Machine-learning estimates, not calculations

crystal	theory	work of separation per unit area [J/m2]
Pm-3m Sc3InN(110) on Fm-3m TaN(100)	ML-estimated r2SCAN+rVV10	1.97